Estimates, from a fitted model

# ML-estimated elastic constant C33 [GPa]; ML-estimated Debye temperature [kelvin]
Hf3Si6B: 287 471
Mn<sub>0.882</sub>Co<sub>0.098</sub>Mg<sub>0.01</sub>Ca<sub>0.01</sub>CO<sub>3</sub>: 133 516
Ni<sub>8</sub>Mn: 263 449
KNiBr3 (P63/mmc): 41.1 157
Sr<sub>0.13</sub>Gd<sub>1.87</sub>CuO<sub>4</sub>: 272 400
SnNi<sub>2</sub>HoB<sub>2</sub>: 235 373
V<sub>2</sub>Si<sub>4</sub>Se<sub>3</sub>: 126 382
HgK<sub>2</sub>F<sub>4</sub>: 62 209
VZn<sub>2</sub>ScO<sub>6</sub>: 218 476
BrISr: 38.2 156
EuBrF: 57 221
CoBrF: 30.1 217
YBrO (P4/nmm): 45.6 266
Rb<sub>3</sub>N: 20.9 103
V<sub>3</sub>Mg<sub>4</sub>NaS<sub>12</sub>: 69 312
Te<sub>0.8</sub>O<sub>0.2</sub>: 65 159